Surrogate-model predictions

1. HfO2 (Pca21), complex of interstitial Li and one In atom in place of a host Hf atom at nearest-neighbour separation: ML-estimated HSE06 binding energy at E_F = the host's own trapped hole's level 0.08 eV
2. 4H-SiC (P63mc), O atom occupying a Si site next to a Be_i interstitial: estimated HSE06 binding energy (Fermi level at the valence band's top) 0.29 eV
3. wurtzite AlN, Mn in place of one Al atom next to a S atom occupying a N site: ML-estimated HSE06 binding energy of the pair in charge state 0 1.03 eV
4. monoclinic ZrO2, Sc_Zr-O_i complex: ML-predicted HSE06 complex binding energy with E_F at the conduction band's bottom -0.22 eV
5. alpha-Al2O3, substitutional B on the Al site in the first coordination shell of the Ti_Al substitutional defect: ML-HSE06 binding energy (positive if they attract) (B_Al(+1) + Ti_Al(+1) → B_Al–Ti_Al(+2)) 0 eV
6. Si2N2O (Cmc21), Mn migration by the interstitial mechanism, orthorhombic, charge +1: ML-predicted HSE06 migration barrier 0.36 eV
7. α-quartz SiO2, C on O's site next to interstitial C: ML-HSE06 (remark: shallow levels aren't counted) +1/0 transition level relative to the CBM (downward) 4.04 eV
8. bixbyite In2O3, substitutional Zr on the In sublattice beside an Ag atom occupying an In site: ML-predicted HSE06 reaction energy gain for Ag_In(0) + Zr_In(+1) → Ag_In–Zr_In(+1) 0.22 eV
9. wurtzite GaN (P63mc), extra, interstitial H atom beside Ti in place of one Ga atom: estimated HSE06 binding energy with the Fermi level at the valence band's top -0.26 eV
10. β-Ga2O3, first-neighbour pair formed by a vacancy left by a missing Ga atom and F at an interstitial site: ML-estimated HSE06 (remark: shallow levels aren't counted) position of the 0/-2 level above the VBM 1.99 eV
11. rutile SnO2, Li_Sn-Y_Sn pair: estimated HSE06 (remark: shallow levels aren't counted) E(-1/-2) − E_VBM 1.58 eV
12. HfZrO4 (Pc), Ta on Hf's site next to Zn on Hf's site, an ordered alloy: ML-HSE06 energy released by the reaction Ta_Hf(-1) + Zn_Hf(-2) → Ta_Hf–Zn_Hf(-3) -0.07 eV